Output of a DFT surrogate for known or invented materials (not simulated directly):

According to ML-DFT (r2SCAN), a stack with P oxide between amorphous SiO$_2$ and amorphous HfO$_2$ at a coverage of 3.6×10¹⁴ cations/cm² (remark: a learned potential made the glass; this method failed a lab check; the HfO2 is largely crystalline) has a threshold shift of -0.48 V.

According to ML-DFT (r2SCAN), a stack with Sm oxide between amorphous SiO$_2$ and amorphous HfO$_2$ at a coverage of 3.6×10¹⁴ cations/cm² (remark: a learned potential made the glass; this method failed a lab check; the HfO2 is largely crystalline) has a threshold shift of -0.49 V.

At the ML-DFT (r2SCAN) level, amorphous SiO2/HfO2 with an oxide layer of P (remark: a learned potential made the glass; this method failed a lab check; the HfO2 is largely crystalline) shows a threshold shift of -0.48 V.

At the ML-DFT (r2SCAN) level, a-SiO$_2$/(Lu,Po)O$_x$/a-HfO$_2$ (Lu:Po = 75:25 in the interlayer) (remark: a learned potential made the glass; this method failed a lab check; the HfO2 is largely crystalline) shows a threshold shift of -0.61 V.

According to ML-DFT (r2SCAN), the a-SiO$_2$/a-HfO$_2$ interface with RbO_x interlayer (remark: a learned potential made the glass; this method failed a lab check; the HfO2 is largely crystalline) has a threshold shift of -2.19 V.

At the ML-DFT (r2SCAN) level, amorphous SiO2/HfO2 with an oxide layer of 75% V and 25% Y (remark: a learned potential made the glass; this method failed a lab check; the HfO2 is largely crystalline) shows a threshold shift of -0.22 V.

At the ML-DFT (r2SCAN) level, amorphous SiO2/HfO2 with an oxide layer of 50% Ce and 50% Ti, at 3.6×10¹⁴ cations/cm² (remark: a learned potential made the glass; this method failed a lab check; the HfO2 is largely crystalline) shows a threshold shift of -0.39 V.

At the ML-DFT (r2SCAN) level, an amorphous SiO$_2$/HfO$_2$ stack with an oxide layer whose cations are 50% indium and 50% ytterbium at a combined areal density of 10.9×10¹⁴ cm⁻² (remark: a learned potential made the glass; this method failed a lab check; the HfO2 is largely crystalline) shows a threshold shift of -0.17 V.